Surrogate-model predictions

Task: estimate the surrogate r2SCAN+rVV10 result for a C2/m CuAl(001)/Pnma SrNbO3(100) junction.
Answer: work of interfacial separation 1.97 J/m2

Task: estimate the surrogate r2SCAN+rVV10 result for Pm-3m ScF3(110) on P-4m2 Si3Ge(110) [diamond structure (100)].
Answer: work of interfacial separation 0.82 J/m2

Q: What does surrogate r2SCAN+rVV10 give for a P6/mmm YCu5(11-21)/Pnma Fe3C(110) junction?
A: The work of interfacial separation is 3.27 J/m2.

Q: What does surrogate r2SCAN+rVV10 give for a P6_3/mmc Nb2GaC(0001)/R-3 CaSnO3(01-12) junction (remark: this method failed a lab check: work of separation)?
A: The work of interfacial separation is 2.85 J/m2.

Task: estimate the surrogate r2SCAN+rVV10 result for Fddd Ag2SO4(001) on Fm-3m Rb2Se(111).
Answer: work of interfacial separation 0.44 J/m2

Task: estimate the surrogate r2SCAN+rVV10 result for I41/amd CaCrO4(100) on Pmn21 Ag3PS4(010).
Answer: work of interfacial separation 0.56 J/m2

Task: estimate the surrogate r2SCAN+rVV10 result for a Fm-3m HgPo(110)/Fd-3m Si(110) junction (remark: this method failed a lab check: work of separation).
Answer: work of interfacial separation 1.78 J/m2

Task: estimate the surrogate r2SCAN+rVV10 result for a Pm-3n Nb3Pt(100)/P6_3/mmc Ta2AlC(0001) junction.
Answer: work of interfacial separation 5.43 J/m2

Q: What does surrogate r2SCAN+rVV10 give for I4/mmm Tb2O2Te(103) on I4/mmm Bi2O2Se(103)?
A: The work of interfacial separation is 1.37 J/m2.

Q: What does surrogate r2SCAN+rVV10 give for a Fm-3m NdTe(100)/P6_3/mmc Ti2GaN(10-11) junction?
A: The work of interfacial separation is 1.49 J/m2.

Q: What does surrogate r2SCAN+rVV10 give for Im-3m V(100) on I4/mcm SrS2(100) (remark: this method failed a lab check: work of separation)?
A: The work of interfacial separation is 3.84 J/m2.

Task: estimate the surrogate r2SCAN+rVV10 result for a P2_1/c Co2Al9(101)/P-3m1 SnS2(0001) junction (remark: this method failed a lab check: work of separation).
Answer: work of interfacial separation 1.94 J/m2

Q: What does surrogate r2SCAN+rVV10 give for Pm-3n Nb3Sn(100) on F-43m AlP(110) (remark: this method failed a lab check: work of separation)?
A: The work of interfacial separation is 2.2 J/m2.

Q: What does surrogate r2SCAN+rVV10 give for a P6_3/mmc Cr2AlC(0001)/Pm-3m LaB6(111) junction?
A: The work of interfacial separation is 4.08 J/m2.

Task: estimate the surrogate r2SCAN+rVV10 result for a Pm-3m VTc(100)/Fm-3m Co(110) junction.
Answer: work of interfacial separation 4.87 J/m2

Task: estimate the surrogate r2SCAN+rVV10 result for P63/mmc PtSn(10-11) on P63/mmc Al5C3N(0001) (remark: this method failed a lab check: work of separation).
Answer: work of interfacial separation 1.68 J/m2

Q: What does surrogate r2SCAN+rVV10 give for a Fm-3m Ag(100)/Im-3m Li(100) junction?
A: The work of interfacial separation is 1.79 J/m2.

Task: estimate the surrogate r2SCAN+rVV10 result for the VC(001)/Pt(001) interface (remark: this method has passed no lab check, and failed one on pairs that react).
Answer: work of separation (WoS) 3.25 J/m2

Q: What does surrogate r2SCAN+rVV10 give for a P6_3/mcm Zr5Si3(10-10)/P6_3/mmc Ti2GaN(0001) junction?
A: The work of interfacial separation is 4.41 J/m2.

Task: estimate the surrogate r2SCAN+rVV10 result for a P4_2/mnm TiO2(110)/Fm-3m GeTe(111) junction.
Answer: work of interfacial separation 0.44 J/m2

Task: estimate the surrogate r2SCAN+rVV10 result for a P6_3/mmc Ti2AlC(0001)/I4/mmm Ba2PbO4(001) junction (remark: this method failed a lab check: work of separation).
Answer: work of interfacial separation 4.35 J/m2

Q: What does surrogate r2SCAN+rVV10 give for the RhSi(110)/NiAl(110) interface (remark: this method has passed no lab check, and failed one on pairs that react)?
A: The work of separation (WoS) is 2.82 J/m2.

Task: estimate the surrogate r2SCAN+rVV10 result for a Pm-3m ScAl3(111)/R-3m Ba3P2O8(0001) junction (remark: this method failed a lab check: work of separation).
Answer: work of interfacial separation 0.58 J/m2

Task: estimate the surrogate r2SCAN+rVV10 result for an I4/mmm Gd2BiO2(001)/P6_3/mcm Hf5Si3(10-10) junction.
Answer: work of interfacial separation 2.84 J/m2

Task: estimate the surrogate r2SCAN+rVV10 result for Fm-3m Na2O(111) on R-3m RbDyO2(10-11).
Answer: work of interfacial separation 0.51 J/m2

Task: estimate the surrogate r2SCAN+rVV10 result for a F-43m GaP(100)/Fm-3m Rb2O(100) junction.
Answer: work of interfacial separation 0.51 J/m2

Task: estimate the surrogate r2SCAN+rVV10 result for a Fm-3m ZrB12(110)/Pm-3n Nb3Pt(110) junction.
Answer: work of interfacial separation 5.71 J/m2

Q: What does surrogate r2SCAN+rVV10 give for a Fm-3m NdSe(100)/P2_13 FeSi(100) junction (remark: this method failed a lab check: work of separation)?
A: The work of interfacial separation is 2.69 J/m2.

Task: estimate the surrogate r2SCAN+rVV10 result for the HfN(001)/Al(111) interface (remark: this method has passed no lab check, and failed one on pairs that react).
Answer: work of separation (WoS) 2.06 J/m2

Task: estimate the surrogate r2SCAN+rVV10 result for P-421m BaSe3(101) on R-3m Cs2O(0001).
Answer: work of interfacial separation 0.32 J/m2

Q: What does surrogate r2SCAN+rVV10 give for P2/c ScTaO4(110) on Pnma Sr3SiO(100)?
A: The work of interfacial separation is 1.31 J/m2.

Task: estimate the surrogate r2SCAN+rVV10 result for the B-terminated HfB2(0001)/La(001) interface (remark: this method has passed no lab check, and failed one on pairs that react).
Answer: work of separation (WoS) 4.41 J/m2